amorphous aluminum hafnium titanium oxide (Hf/(Al+Hf+Ti) = 0.43, Ti/(Al+Hf+Ti) = 0.07) by ML-DFT (r2SCAN) (remark: a learned potential made the glass) → static dielectric constant 14.3
GaAs0.0625Sb0.9375/MgSe0.9375Te0.0625 on InP(001) by ML-HSE06+SOC (remark: this method failed a lab check) → hole barrier from the first layer into the second 2.32 eV
SrN2O6(100)/K2PdCl4(001) stack by ML-r²SCAN+rVV10 with HSE06 band edges → valence offset (film less substrate) -3.87 eV
Ir(111)/HfC(001) interface by ML-r²SCAN+rVV10 (remark: this method failed a lab check) → work of separation 3.53 J/m²
Cu(001) on NiSi(210) (MnP structure) by ML-r²SCAN+rVV10 (remark: this method failed a lab check) → work of separation 3.10 J/m²
MgSi16Ru47 in Cm by ML-DFT (r2SCAN) → formation energy -0.26 eV per atom
TlSmS2 in R-3m, 300 K by ML-r²SCAN+rVV10 → isotopically pure lattice thermal conductivity 1.87 W/(m K)
Y3ScCu2F12 in I41/a by ML-DFT (r2SCAN) (remark: without LO-TO splitting) → highest zone-center phonon 490 cm⁻¹
SrSc2TiS6 in P-3m1, (10-11) slab by ML-DFT (r2SCAN) → ionization energy 5.96 eV
Mo2CoS4 in Fd-3m, neutral S vacancy, S-rich limit by ML-DFT (r2SCAN) → formation energy 3.58 eV
PbIn2PaCl8 in P2/m, (001) slab, from the bulk band edges by ML-hybrid DFT (HSE06) → ionization energy 5.89 eV
LuNiSe3 in P-31c by ML-HSE06+D3 → estimated band gap 0.04 eV
C15H15NO2 in P312 by ML-r²SCAN+rVV10 → estimated band gap 3.36 eV
Cu2Th3S7 in P1 by ML-hybrid DFT (HSE06) → estimated band gap 2.28 eV
Gd5Si3 contact to Ge(111) by ML-r²SCAN with HSE06 band edges (remark: this method failed a lab check; 4f levels left out) → electron barrier 0.41 eV
FePt3 in Pm-3m by ML-DFT (r2SCAN) → mean linear thermal expansion at 300 K 9.9 ppm/K